Estimates only: a machine-learned model predicted what each named method would give, and no value below is a calculation or measurement. Some random noise has been added.

The ML-predicted HSE06 functional places the defect-defect binding energy for N at an interstitial site and substitutional Te on the Ge site side by side in Ge (Fd-3m) (remark: all defects neutral) at about 1.1 eV.
For Pt(001) deposited over 4.6e14 Al atoms per square centimetre on SrMoO4(112) (scheelite structure) (remark: not checked against measurements), ML-predicted r2SCAN gives the relaxed separation work as 0.9 J/m².
ML-predicted HSE06 predicts the association energy (energy released on pairing, with all species neutral) for a single Zr interstitial and a single Cl interstitial on neighbouring sites in SrTiO3 (I4/mcm) to be 3.7 eV.
Result for Se on a host lattice site with interstitial Ru as its nearest neighbour in Ge, ML-predicted HSE06 level, pair binding energy (neutral charge states, negative if unbound): 1.4 eV.
The value we adopt for the ML-predicted r2SCAN segregation energy (minimum dopant energy over interface sites minus its energy within the semiconductor) of Be on the Ge sublattice at the interface of TaGe2 on Ge(111) (remark: an idealized interface) is -0.6 eV.
For an overlayer of Rh(111) on ZrSiO4(100) (zircon structure) with C impurities at 1.0e15 cm⁻² at the buried interface (remark: this method failed a lab check: a work of adhesion's change between two substrates), ML-predicted r2SCAN+rVV10 gives the relaxed interfacial work of separation as 0.3 J/m2.
According to ML-predicted r2SCAN, the best-site segregation energy (interface minus semiconductor interior) for S on a host lattice site placed at the Pt3Ga-on-Si(001) interface (remark: an idealized interface) equals about -2.6 eV.
ML-predicted HSE06 pair stabilization energy (energy saved by combining two neutral defects into a neutral complex) for a pair of adjacent defects in monoclinic HfO2 comprising the P_O substitutional defect and interstitial H: 2.9 eV.
The neutral-state binding energy that ML-predicted HSE06 assigns to the O interstitial and one Hf atom in an interstitial position in adjacent positions in the hexagonal La2O3 lattice is 4.3 eV.
ML-predicted HSE06 attachment energy (one extra neutral interstitial joining a neutral cluster, positive if bound) for one Au atom in an interstitial position attached to a vacant site bordered by four Sn in substitutional positions in Ge (Fd-3m): about 2.4 eV.
[ML-predicted HSE06] The pairwise binding energy for substitutional Re on the Ge site with one Au atom in place of a host Ge atom as its nearest neighbour in Ge (remark: all defects neutral) is -0.1 eV.
Question: For the Mn interstitial at the interface between V3B2 and Si(111) (remark: an idealized interface), what is the energy of segregation (dopant at the optimal interface site minus dopant in the semiconductor) in ML-predicted r2SCAN? Answer: -3.3 eV.
Applied to RhSi(001) (FeSi structure) covered first with 3.4e14 S atoms per square centimetre and then with W(110) (remark: this method has passed no lab check, and failed one on pairs that react), ML-predicted r2SCAN+rVV10 gives the relaxed adhesion energy (work per area to split the interface, minimized over which surface keeps the impurity) as 2.1 J/m2.
The ML-predicted r2SCAN number for the best-site segregation energy (interface minus semiconductor interior) of Mg on a host lattice site at the junction of Sb and Si(001) (remark: an idealized interface) is -2.2 eV.
Note that the ML-predicted r2SCAN relaxed adhesion energy (work per area to split the interface, minimized over which surface keeps the impurity) for Au(111)/rock salt-type NbC(110) with 1.2e15 atoms/cm² of Cl between film and substrate (remark: not checked against measurements) is 0.8 J/m2.
Going by ML-predicted HSE06, the neutral-pair binding energy for SiGe (F-43m) containing one Sc atom in place of a host Si atom and a single Na interstitial as nearest neighbours should be 1.2 eV.
Here the neutral-pair binding energy (positive when the pair is more stable than its separate neutral parts) for one Sc atom in an interstitial position adjacent to the Si-on-O substitution in tetragonal SrTiO3 is given by ML-predicted HSE06 as about 1.37 eV.
